Machine-learning estimates (not first-principles results)

According to ML-r2SCAN+rVV10, CaV6InCu2Se11 [Cm] has a maximum plasma frequency of 0.72 eV.
At the ML-r2SCAN level, orthorhombic Gd-Ni-In compound Gd11Ni4In9 [F222] shows a maximum plasma frequency of 3.21 eV.
At the ML-r2SCAN level, monoclinic Ba6AlIr2O12 (barium aluminum iridium oxide) [C2/m] shows a maximum plasma frequency of 0.99 eV.
At the ML-r2SCAN level, orthorhombic Sr-Th-Ag-Pd compound Sr3Th3Ag4Pd [Pna2_1] shows a maximum plasma frequency of 2.38 eV.